Neural-network predictions for known or invented materials (not simulated directly).

ML-HSE run on bismuth vanadium tetraoxide (BiVO4) in Cmc2_1 finished: electronic dielectric constant = 5.43
ML-r²SCAN run on LaPt2In3 in Fd-3m finished: ΔE_f = -0.80 eV atom⁻¹
ML-r²SCAN run on C6AuIn2 in P42/mnm, (100) surface finished: surface energy γ = 0.25 J m-2
ML-r²SCAN run on amorphous Ge67Bi26Ti7 oxide (remark: a learned potential made the glass) finished: static relative permittivity ε_r = 11.3
ML-r²SCAN run on Mg5PtZn6 in Immm, Mg/Pt site exchange, charge: 0 finished: antisite pair formation energy (nearby sites) = 0.67 eV
ML-r2SCAN+rVV10 run on arsenolamprite (arsenic), dilute Mn impurity finished: solution energy relative to the elemental solute = 0.40 eV
ML-r²SCAN run on GdOs4Al8 in I4/mmm finished: orientation-averaged linear expansion coefficient α(300 K) = 7.4 10⁻⁶/K
ML-r2SCAN+rVV10 run on amorphous hafnium tantalum aluminum silicon oxide (Ta/(Hf+Ta+Al+Si) = 0.25, Al/(Hf+Ta+Al+Si) = 0.22, Si/(Hf+Ta+Al+Si) = 0.17) (remark: a learned potential made the glass) finished: mass per unit volume = 6.58 g/cm³
ML-r2SCAN+rVV10 run on Pnma LaAsTe(001) on I41/amd HfSiO4(100) (remark: this method failed a lab check) finished: work of separation = 0.89 J m-2
ML-HSE run on copper(II) diphosphate (Cu2P2O7) in Fdd2 finished: predicted E_g = 4.26 eV
ML-HSE06 + SOC run on AlAs0.875Sb0.125/AlAs0.875P0.125, (001) orientation, at the in-plane lattice constant of GaAs (remark: this method failed a lab check) finished: CBO (AlAs0.875P0.125 relative to AlAs0.875Sb0.125) = -0.01 eV
an ML model of a learned potential run on amorphous yttrium silicon magnesium oxide (Si/(Y+Si+Mg) = 0.39, Mg/(Y+Si+Mg) = 0.15) finished: density (d) = 3.93 g/cm³
ML-r2SCAN+rVV10 run on F-43m ZnS(110) on P21/c As2Se3(010) (remark: this method failed a lab check) finished: work of separation = 0.31 J m-2
ML-r2SCAN+rVV10 run on R-3m NaHoS2(10-14) on F-43m BeTe(110) (remark: this method failed a lab check) finished: work of separation = 0.44 J m-2
ML-r²SCAN run on CaY on an a-Al2O3 substrate (remark: a learned potential made the glass; this method failed a lab check) finished: effective gate work function φ_m,eff = 3.28 eV
ML-r²SCAN run on Na16In4GeTe12 in I23 finished: effective mass of a hole (m*_h) = 2.18 m_0
ML-r²SCAN run on In4Ge3Sb4Te3 in Cccm finished: ΔE_f = -0.16 eV atom⁻¹
ML-r2SCAN+rVV10 with HSE06 band edges run on P42/mnm RuO2(101) on I4/mmm BaO2(001) (remark: this method failed a lab check) finished: Φ_Bn = 2.90 eV
ML-r2SCAN+rVV10 run on Ia-3 La2O3(110) on P21/c La2SiO5(10-1) (remark: this method failed a lab check) finished: work of separation = 1.40 J m-2
ML-r2SCAN+U run on BiCrRuO6 in Cmm2 finished: shear modulus = 85 GPa
an ML model of the study of a defect (r2SCAN+rVV10, against HSE06's band edges) run on Cd2ZnTe3 in Cc, cadmium-site lithium (remark: further charges may be stable) finished: defect formation enthalpy at mid-gap E_F under the growth conditions most favourable to the defect = 0.07 eV
ML-r²SCAN run on Sm3BeCrS7 in P63/mmc, (11-24) surface (remark: 4f levels left out) finished: valence band maximum below the vacuum level = 5.25 eV
ML-r2SCAN+rVV10 with HSE06 band edges run on P-3m1 Sb2Te(0001) on Fd-3m Ge(100) (remark: this method failed a lab check) finished: Φ_Bn = 0.62 eV
ML-r²SCAN run on Sc2P in P-31m, neutral P vacancy, P-rich finished: formation energy = 4.65 eV